Approximate values from a learned model for real and hypothetical materials.

* F-43m GaP(110) on Fm-3m Au(110), fit 3: ML-r2SCAN+rVV10 (remark: this method failed a lab check) work of separation 1.55 J/m²
* film of palladium disulfide (001) on molybdenum disilicide (001): ML-r2SCAN+rVV10 (remark: this method failed a lab check) work of separation 1.12 J/m²
* Cmcm ScSi(010) on P63/mcm Ti5Si3(10-10): ML-r2SCAN+rVV10 (remark: this method failed a lab check) work of separation 2.94 J/m²
* film of hafnium germanate (001) on PtAl(100): ML-r2SCAN+rVV10 (remark: this method failed a lab check) work of separation 1.35 J/m²